Estimates for ideal, clean interfaces

Calculations on Sb(0001) on SiC(11−20) (4H structure) with ML-estimated r2SCAN+rVV10 (remark: this method failed its lab check) yield a work of separation of 0.88 J/m².

With ML-estimated r2SCAN+rVV10, we obtain for fcc platinum (111)/cubic YZn (110) a work of separation of 4.74 J/m².